| compound | symmetry | case | theory | remark | result |
|---|---|---|---|---|---|
| monoclinic nickel telluride (Ni₅Te₆) | C2/m | - | ML-DFT (r2SCAN) | - | bulk resistivity at room temperature 39 μΩ-cm |
| a-Si₀.₇₆La₀.₁₂Al₀.₁₂O₁.₈₈ | - | - | ML-hybrid DFT (HSE06) | a learned potential made the glass | predicted Eg (with band tails) 5.8 eV |
| Cr(110) on a ZrO2-terminated BaZrO₃(001) (cubic perovskite structure) substrate | - | - | ML-r2SCAN+rVV10 | this method failed a lab check | ideal work of separation (W_sep) 1.6 J/m^2 |
| hexagonal rubidium vanadium chloride (RbVCl₃) | P6₃/mmc | - | ML-hybrid DFT (HSE06) | - | high-frequency dielectric constant 2.9 |
| monoclinic potassium beryllium aluminum fluoride (KBe₂AlF₈) | C2/m | - | ML-DFT (r2SCAN) | - | electron effective mass m* 0.6 m0 |
| monoclinic Bi₄AsP₃ | Pm | (10-1) face | ML-RPBE | - | adsorption energy of atomic oxygen at the GGA-RPBE level 0.5 eV |
| CrSb(10-10) covered by VN(100) | - | - | ML-r2SCAN+rVV10 | this method failed a lab check | separation work 1.0 J/m^2 |
| BaCaMgP2 | Cmc21 | (010) surface, from the bulk band edges | ML-r2SCAN+rVV10 | - | VBM depth below vacuum 2.9 eV |